Machine-learning estimates, not calculations

P-3m1 La2O3(0001) on P-31m SrSb2O6(11-20) was studied in ML-estimated r2SCAN+rVV10, where its interface separation energy equals 1.83 J m⁻².
Immm Nb3B4(001) on Cmc21 MoP2(021) was studied in ML-estimated r2SCAN+rVV10, where its interface separation energy equals 3.75 J m⁻².
Within ML-estimated r2SCAN+rVV10, cubic V (110) on a hexagonal TaGe2 (10-11) substrate is found to have an interface separation energy of 3.94 J m⁻².
Within ML-estimated r2SCAN+rVV10, orthorhombic PtGe (101) on an orthorhombic CuTe (001) substrate is found to have an interface separation energy of 0.76 J m⁻².
cubic ZnSe (110) on a rhombohedral TlBiS2 (10-14) substrate was studied in ML-estimated r2SCAN+rVV10, where its interface separation energy equals 0.64 J m⁻².
Within ML-estimated r2SCAN+rVV10, orthorhombic Ca2Si (100) on a trigonal SrMg2Sb2 (10-11) substrate is found to have an interface separation energy of 0.97 J m⁻².
Within ML-estimated r2SCAN+rVV10, P4/mbm V3B2(100) on I-43d Y2C3(100) is found to have an interface separation energy of 4.12 J m⁻².
Within ML-estimated r2SCAN+rVV10, P63/mmc Mg(10-10) on Pnma Co2Si(001) is found to have an interface separation energy of 2.49 J m⁻².